Estimates for ideal, clean interfaces

crystal	functional	remark	work of separation [J m⁻²]
I4/mmm TaNi2(001) on P6/mmm YCu5(10-10)	ML-r2SCAN+rVV10	-	3.78
I4/m Zr5Te4(100) on Pnma GdGaO3(001)	ML-r2SCAN+rVV10	this method failed a lab check: work of separation	1.26